| Crystal | Space group | System | Theory | Remark | Result |
|---|---|---|---|---|---|
| Rb2GeO3 | #36 | temp. 300 K | ML-r2SCAN meta-GGA | - | lattice thermal conductivity in 100 nm grains 1.02 W/(m K) |
| Ag(100)/SiC2N4(111) | - | - | ML-r²SCAN+rVV10 with HSE06 band edges | this method failed a lab check | hole barrier 2.58 eV |
| Mn3Au | #63 | - | ML-r2SCAN meta-GGA | - | largest atomic moment 4.1 μB |
| Cs2VI2H4 | #139 | - | ML-r²SCAN+U+rVV10 shifted to the HSE06 gap | - | refractive index at 589 nm (across c) 1.86 |
| Sr4Ac9Y3Bi2 | #71 | - | ML-r2SCAN meta-GGA | - | plasmonic quality −ε1/ε2 at 633 nm 0.24 |
| Ti6GaFeMo6Se16 | #148 | - | ML-GGA-PBEsol | - | volume 19.2 Å³/atom |
| Y5Pd2Te | I4/mcm | - | ML-r2SCAN meta-GGA | - | resistivity times mean free path along worst axis 35.9 ×10⁻¹⁶ Ω m² |
| Mg3As2 | Ia-3 | As vacancy, in the growth that favours it most | ML-r²SCAN with HSE06 band edges | further charges may be stable | formation energy with Fermi level at valence band top (charge +2) -0.12 eV |
| Zr2IrRh | #38 | - | ML-r2SCAN meta-GGA | - | interband ε2 (2 eV) 22.6 |
| YIn3O6 | #5 | - | ML-HSE06 hybrid DFT | - | refractive index 1.99 |
| Hf2BiAs | #160 | - | ML-r2SCAN meta-GGA | - | states at Fermi level 0.078 per eV per atom |
| Nb10Zn2C7 | #6 | - | ML-r2SCAN meta-GGA | - | isochoric specific heat at 298 K 0.321 J/(g K) |
| Li2Al2SiS6 | #9 | - | ML-r2SCAN meta-GGA | - | Debye temperature of the mean phonon frequency 540 K |
| Cu2PbAsS4 | #1 | - | ML-r2SCAN meta-GGA | - | reflectance (450 nm) 33.1 % |
| BaRhSbAt6 | #149 | temp. 300 K | ML-r2SCAN meta-GGA | - | heat capacity weighted anharmonic linewidth percent of frequency 4.19 |
| NaLuO2 | #166 | neutral Na vacancy defect (Vac_Na), Na-rich limit | ML-r2SCAN meta-GGA | - | unrelaxed formation energy 5.13 eV |
| LaCu6O8Cl | P4/mmm | - | ML-r2SCAN meta-GGA | - | lead of parallel spins over the best other order -13 meV per magnetic atom |
| CuMg2GaSe4 | #121 | - | ML-r2SCAN meta-GGA | - | largest shear thickness coupling k2 1.1 % |
| Hg5ThSb5 | #12 | - | ML-r²SCAN+rVV10 | - | vibrational free energy (600 K) -285 meV/atom |
| Gd6RhO12 | #148 | - | ML-r2SCAN meta-GGA | - | vibrational free energy (1000 K) -260 meV/atom |
| YRhPdSnSb | #129 | - | ML-r2SCAN meta-GGA | - | absorption of a small sphere in water (700 to 1350 nm) 7.96 μm²/μm³ |
| Zr2Nb3Ru | #194 | - | ML-r2SCAN meta-GGA | - | bulk over shear modulus 2.79 |
| MnHf4S8 | #164 | - | ML-r2SCAN meta-GGA | - | states at the Fermi level 0.290 per eV per atom |
| Sr6GaS5 | #12 | - | ML-r2SCAN meta-GGA | - | reflectance (450 nm) 13.8 % |
| K2PdP2O7 | #74 | - | ML-r2SCAN meta-GGA | - | electron Frohlich coupling 8.1 |
| Ti4VIr3 | #65 | - | ML-r2SCAN meta-GGA | - | volume 14.7 Å³/atom |
| La6Pd2Ag | #162 | - | ML-r2SCAN meta-GGA | - | absorption of a small sphere in water (400 to 700 nm) 24.6 μm²/μm³ |
| Ac2VCl8 | #12 | - | ML-r²SCAN+U+rVV10 | - | formation energy with spin-orbit coupling -2.46 eV/atom |
| YWO4 | #65 | - | ML-HSE06, on the structure from r²SCAN+U, of the electrons alone, at long wavelengths | - | birefringence 0.264 |
| BaMg2Pt3 | #191 | - | ML-r2SCAN meta-GGA | - | cohesive energy 4.57 eV/atom |
| C12H15Br3NO5P | #4 | - | ML-r²SCAN + SOC | - | valence spin splitting 1.46 meV |
| Re(0001) in contact with Si-terminated V3Si(111) | - | - | ML-r²SCAN+rVV10 | this method failed a lab check | contact angle 64 degrees |